At the ML-r2SCAN shifted to the HSE06 gap level, monoclinic Sr2Zr3Te8 in C2/m shows a long-wavelength Δn of 0.4.
At the ML-r2SCAN level, Ti5Cd2PdRh6N6 in P4/nmm shows an absorption cross section per unit volume of a small sphere in water from 400 to 700 nm of 14 μm²/μm³.
At the ML-r2SCAN level, Ti6Bi2P in P-62m shows a net spin moment of 0.00 μB per atom.
According to ML-r2SCAN+rVV10, trigonal ordered PoAsBr0.25Cl0.75 in P3m1 has a m*_DOS,h of 1.1 m_e.
At the ML-r2SCAN+rVV10 with HSE06 band edges level, Cl_{Se} in triclinic Nb2Se9 in P-1 (at the allowed chemical potentials that minimize its formation energy) (remark: further charges may be stable) shows a defect formation energy at the valence band maximum (q = -1) of 1.1 eV.
According to ML-r2SCAN, monoclinic CrPd3Rh in P2_1/m has an absorption cross section per unit volume of a small sphere in water from 400 to 700 nm of 13 μm²/μm³.
According to ML-r2SCAN, tetragonal CsAcBrF3 in I-42m has a hole Fröhlich coupling constant of 11.
According to ML-r2SCAN+rVV10, monoclinic FrK5I6 in C2/m has a VB1–VB2 splitting of 0.00 eV.
At the ML-r2SCAN level, CoCdSb in F-43m shows a λ_dip (reflectance) of 492 nm.
According to ML-r2SCAN+rVV10 and r2SCAN, Ra2CaP2 in Cmc21 has a polaron binding energy for electrons of 32 meV.
At the ML-r2SCAN level, monoclinic Cu(SeO3)2 in P2_1/c shows a rate of change of the band gap with pressure of -10 meV/GPa.
At the ML-r2SCAN+rVV10 level, hexagonal InVBr3 in P6_3cm shows a site magnetic moment (max.) of 2.5 Bohr magnetons.
According to ML-r2SCAN, orthorhombic MgO2 (magnesium dioxide) in Pna2_1 has a vibrational free energy at 200 K of 73 meV atom⁻¹.
At the ML-r2SCANh level, CoAl8Ga7Sb16 in I-42m shows a density ρ of 4.9 g cm⁻³.
According to ML-r2SCAN, orthorhombic Zr3Al5 in Cmcm has a cohesive energy E_c of 4.9 eV per atom.
At the ML-r2SCAN level, hexagonal Ta5Ir31Pd4 in P-6m2 shows a C12 of 225 GPa.